Learned estimates of DFT results for possibly hypothetical materials (not calculations):

When a chlorine dopant on a fluorine site in barium hexafluorohafnate (BaHfF₆) in Cmme, #67 is calculated with ML-r2SCAN with HSE06 band edges (remark: further charges may be stable), the (1+/0) charge transition level above the VBM is 2.31 eV.
When a niobium dopant on a lithium site in LiIn₅S₈ in P4̄2m, #111 is calculated with ML-r2SCAN+rVV10 with HSE06 band edges (remark: further charges may be stable), the (1+/0) charge transition level above the VBM is 2.11 eV.
When a fluorine dopant on an oxygen site in BaIn₂O₄ in P2₁/m, #11 is calculated with ML-HSE06 (remark: further charges may be stable), the (1+/0) charge transition level above the VBM is 3.73 eV.
We ran ML-r2SCAN with HSE06 band edges on a fluorine dopant on a sulfur site in Y₃ONS₂ in C2/m, #12 (remark: further charges may be stable) and found that its (1+/0) charge transition level above the VBM is 3.14 eV.